| Formula | Theory | W_ad (unrelaxed) [J m-2] |
|---|---|---|
| monolayer MoSSe (Se side down) on Ti3C2Cl2 | ML-r2SCAN+rVV10 | 0.29 |